Calculated results with some random noise added

## Al2O3 (C2/m), Ni migration by the interstitial mechanism, θ-phase, charge 0
approximate DFT (r2SCAN) results
migration barrier (along [0 1 0]): 0.43 eV

## gallium mononitride, Ta diffusing interstitially, +2 charge state, unpaired electrons: 1
approximate DFT (r2SCAN) results
migration barrier (within the (0 0 1) plane): 1.48 eV

## hafnium dioxide (P2$_{1}$/c), vacancy-mediated Si diffusion on the Hf sublattice, monoclinic, -4 charge state
approximate DFT (r2SCAN) results
migration barrier (along [1 -1 -1]): 4.34 eV

## titanium(IV) oxide (P4$_{2}$/mnm), vacancy-mediated Si diffusion on the Ti sublattice, rutile, -4 charge state
approximate hybrid DFT (HSE06) results
migration barrier (in all three dimensions): 1.57 eV